Estimates, from a fitted model

# ML-estimated fundamental band gap [eV]; ML-estimated linear thermal expansion coefficient [10⁻⁶/K]
K2In3TlSe6 | 1.95 18.8
Si0.95Ge0.05O2 | 8.18 11.8
Sr0.92Be0.08S | 4.13 13.8
BaO0.99Cl0.01 [Fm-3m] | 4.37 16.9
K1 O3 Sr1 Yb1 | 4.20 13.2
EuGeSe3 | 1.74 12.5
NaAlSn3Se8 | 1.77 15.1
RbY(WO3)2 | 0.85 8.6
Ho3 O7 Os1 | 1.33 7.4
B8 Cd3 Ge17 O58 Zn9 | 4.64 6.4
Ba0.93TeAg0.07 | 2.78 16.2
Ge2 La2 Mn1 O1 S6 | 2.53 9.8
Cs2 Sb2 Se10 Sn3 | 1.61 19.5
Ca2 Li1 O10 Ta3 | 4.20 9.9
Be0.85Cr0.15O | 4.82 7.1
MgTeAs | 1.22 12.1
Dy4TiSe3.4S0.6O4 | 0.41 12.0
Li6 Mo1 S11 Sn3 | 2.00 16.1
Nb2 O9 Sr3 Zn1 | 3.83 10.4
Ga2 Ge1 Ni1 Se6 | 1.48 11.1
Ba1 Ca1 O5 Sc2 | 4.91 11.0
Hf1 Na1 O4 P1 | 5.75 12.3
Ba0.6LiEu0.4H3 | 1.91 21.1
Ba4 Ga5 Rb1 Se12 | 2.52 15.1
Bi0.94Dy0.06VO4 | 2.62 9.0
Cd3Sn(SbSe4)2 | 1.28 15.4
Al1 Br2 Cs1 O3 Zn2 | 5.75 17.1
RbEuTl2Cl6 | 2.42 24.6
Ag7 Ge1 I1 Se5 | 0.96 17.7
H1 In1 S2 | 2.95 11.7
BeSi0.85Ge0.15P2 | 1.93 4.7
Li3CMnN3 | 2.82 16.6